6H-SiC(000$\bar{1}$) with an YPt$_3$ overlayer / ML-DFT-r2SCAN / interface energy E$_{int}$ 0.9 J/m²
Si(110) with a TaV$_2$ overlayer, with Sb segregated at the interface / ML-DFT-r2SCAN / interface energy E$_{int}$ 0.2 J/m²
TaMoN on ZnS(110) / ML-DFT-r2SCAN / interface energy E$_{int}$ 0.1 J/m²
Zn on SiGe(001) / ML-DFT-r2SCAN / interface energy E$_{int}$ 0.8 J/m²
BAs(001) with a TaNi$_2$ overlayer / ML-DFT-r2SCAN / interface energy E$_{int}$ 1.2 J/m²
BeTe(110) with a BaSi$_6$ overlayer / ML-DFT-r2SCAN / interface energy E$_{int}$ -0.6 J/m²
4H-SiC(000$\bar{1}$) with a Rh$_2$Si overlayer / ML-DFT-r2SCAN / interface energy E$_{int}$ 1.4 J/m²
NiSi2 on CdZnTe2(001) / ML-DFT-r2SCAN / interface energy E$_{int}$ 1.0 J/m²
Ge(110) with a V$_4$As$_3$ overlayer / ML-DFT-r2SCAN / interface energy E$_{int}$ 1.1 J/m²
AlGaN$_2$(000$\bar{1}$) with a ScRu overlayer / ML-DFT-r2SCAN / interface energy E$_{int}$ 0.8 J/m²
AlGaAs$_2$(110) with a WSi$_2$ overlayer / ML-DFT-r2SCAN / interface energy E$_{int}$ 2.0 J/m²
ScIn3 on β-Ga2O3(010) / ML-DFT-r2SCAN / interface energy E$_{int}$ -1.0 J/m²
6H-SiC(0001) with a V$_3$B$_2$ overlayer / ML-DFT-r2SCAN / interface energy E$_{int}$ 2.7 J/m²
diamond(001) with a Hf$_3$Rh$_5$ overlayer / ML-DFT-r2SCAN / interface energy E$_{int}$ 4.1 J/m²
GaP(110) with a HfN overlayer / ML-DFT-r2SCAN / interface energy E$_{int}$ 1.3 J/m²
HfW2 on Si(001), with segregated Er / ML-DFT-r2SCAN / interface energy E$_{int}$ 0.1 J/m²
Nb6C5 on AlGaN2(0001) / ML-DFT-r2SCAN / interface energy E$_{int}$ 0.1 J/m²
4H-SiC(0001) with an YCo$_5$ overlayer / ML-DFT-r2SCAN / interface energy E$_{int}$ 1.7 J/m²
Ge(001) with an YRh overlayer / ML-DFT-r2SCAN / interface energy E$_{int}$ -0.2 J/m²
PdCu3 on 6H-SiC(000-1) / ML-DFT-r2SCAN / interface energy E$_{int}$ 1.3 J/m²
Si(111) with a CaMg$_2$ overlayer, with Pd segregated at the interface / ML-DFT-r2SCAN / interface energy E$_{int}$ -0.3 J/m²
AlAs(001) with an Au$_3$In overlayer / ML-DFT-r2SCAN / interface energy E$_{int}$ 0.4 J/m²
GaAs(110) with a CuS$_2$ overlayer / ML-DFT-r2SCAN / interface energy E$_{int}$ 0.1 J/m²
Si(110) with a ScAg$_4$ overlayer / ML-DFT-r2SCAN / interface energy E$_{int}$ 0.6 J/m²